Approximate values from a learned model for materials that may not exist (not first-principles results)

ML-r²SCAN gives NbRe3Pb2 (P3m1) an estimated Eg of 0.00 eV.